At the ML-r2SCAN+rVV10 level, LiSr2Ge3 (Fmmm) shows an E_coh of 3.57 eV per atom.
According to ML-HSE06, O on F's site in BaAl(BiO3)F2 (P63/m) (remark: further charges may be stable) has an Ec − ε(1+/0) of 4.23 eV.
According to ML-r2SCAN, ZnIr5Ta4 (P4/mmm) has an ε″ (interband, 3 eV) of 21.9.
According to ML-r2SCAN + spin-orbit coupling, HgCd2Zn2Se5 (I-4m2) has a spin splitting of the conduction band of 0.0 meV.
According to ML-r2SCAN+rVV10, R-3c NaNO3(10-14) on Fm-3m Cu(111), fit 4 has a minimum interfacial distance of 2.12 angstrom.
At the ML-r2SCAN+rVV10 level, amorphous P45Sb42Al13 oxide (remark: a learned potential made the glass) shows an average cation CN of 4.50.
At the ML-r2SCAN level, Al3V3Ti2 (P63/mcm) shows a magnetic moment per atom of 0.001 μ_B/atom.
At the ML-r2SCAN+rVV10 level, Fe2Sn3PdCa3 (P-62m) shows an abs. cross section per particle volume (small sphere in water, 400–700 nm) of 17.7 μm²/μm³.